Within ML-r2SCAN+rVV10, P42/mnm V8N(110) on R3m InSe(0001) is found to have a shortest interfacial contact distance of 2.4 Å.